a-B-Li-Si-O (cation ratio B:Li:Si = 62:28:10) by ML-r²SCAN+rVV10 (remark: a learned potential made the glass) -> density (d) 2.11 g/cm3
SrSn3Nb8O24 in P1 by ML-HSE06 -> predicted E_gap 2.68 eV
V4Ge10MoPt6W4 in P1, V migration by the interstitial mechanism, path: the easiest by ML-r²SCAN on a learned potential's paths -> migration energy 1.01 eV
Li2HgSe2 in Pbam, temperature: 300 K by ML-r²SCAN+rVV10 -> lattice contribution to thermal conductivity in the isotopically pure limit 1.36 W/mK
bilayer of La2PBr2 by ML-r²SCAN+rVV10 (remark: this method failed a lab check) -> work of separation 0.203 J m⁻²
Mg2Ir6H(110) slab in Fm-3m by ML-r²SCAN -> E_vac − EF 4.65 eV
BaRaNbF8 in P21/c by ML-r²SCAN -> bulk modulus K 48.9 GPa
gadolinium scandium oxide (GdScO3) in Pnma, oxygen vacancy by ML-r²SCAN with HSE06 band edges (remark: further charges may be stable) -> (0/−1) charge transition level above the VBM 5.39 eV
TiO(001)/YVO4(110) interface by ML-r²SCAN+rVV10 with HSE06 band edges (remark: this method failed a lab check) -> φBn 0.34 eV
amorphous Si62Co22P10Ir6 oxide by ML-r²SCAN+rVV10 (remark: a learned potential made the glass) -> E 63 GPa
Ba2YUS6 in P21/c by ML-r²SCAN (remark: without LO-TO splitting) -> ω_max(Γ) 369 cm⁻¹
AgNbO3/SrHf0.5Ti0.5O3 on La0.5Bi0.5LuO3(001) by an ML model of a dielectric-dependent hybrid with spin–orbit coupling (remark: this method failed a lab check) -> valence band offset of AgNbO3 with respect to SrHf0.5Ti0.5O3 0.84 eV
CaScW2O8 in I-4 by ML-r²SCAN+U -> predicted E_gap 1.38 eV
Ba2ZnN2(101)/AlP(110) interface by ML-r²SCAN+rVV10 with HSE06 band edges -> valence band offset of Ba2ZnN2 with respect to AlP 1.66 eV
Cd2GeAs4(100) on top of Nb2GaC(0001) by ML-r²SCAN+rVV10 (remark: this method failed a lab check) -> work of separation 3.04 J m⁻²
Sc2NiSb in Pmc21, (102) surface by ML-RPBE -> ΔE_ads(CO) at the RPBE level -2.06 eV